Surrogate-model predictions

Task: estimate the ML-predicted r²SCAN+rVV10 result for a cubic Li(110)/orthorhombic CaTi2O4(010) junction.
Answer: W_sep 1.7 J/m^2